1. monoclinic SrCaMnCdTe4 (space group Cm): ML-r2SCAN+rVV10 and PBEsol+U ε_inf 7.5